Calculated results with some random noise added

When Sb interstitial migration in monoclinic ZrO$_{2}$ (q=+5) is calculated with approximate HSE06 hybrid DFT (remark: r2SCAN's barrier changed by -0.31 eV from the smaller supercell to the larger, so it may not be converged in the cell's size), the migration barrier along [1 0 1] is 2.33 eV.

When P on Si's site next to interstitial C in 4H-SiC (P63mc) is calculated with approximate HSE06 hybrid DFT, the complex binding energy for neutral pair from neutral constituents (positive means attraction) is 2.43 eV.

We ran approximate r2SCAN meta-GGA on Ca migration by the interstitial mechanism in GaSb (F-43m) (zinc-blende, charge +2) and found that its migration barrier for 3D percolation is 1.37 eV.

When Be on In's site next to N on P's site in zinc-blende InP (F-43m) is calculated with approximate HSE06 hybrid DFT, the complex binding energy for neutral pair from neutral constituents (positive means attraction) is -0.37 eV.

When an O–H defect pair (O$_{i}$–H$_{i}$) in hexagonal La$_{2}$O$_{3}$ (P$\bar{3}$m1) is calculated with approximate HSE06 hybrid DFT, the (+1/−1) CTL above the VBM is 1.87 eV.

When a W–Ba defect pair (W$_{Hf}$–Ba$_{Hf}$) in monoclinic HfO$_{2}$ is calculated with approximate HSE06 hybrid DFT, the (+1/0) CTL above the VBM is 1.23 eV.

We ran approximate HSE06 hybrid DFT on a Sn–Ag defect pair (Sn$_{Zn}$–Ag$_{Zn}$) in wurtzite ZnO and found that its (+2/+1) CTL above the VBM is 0.53 eV.

We ran approximate HSE06 hybrid DFT on N on O's site in bixbyite In2O3 (Ia-3) and found that its (+4/+3) CTL above the VBM is 1.11 eV.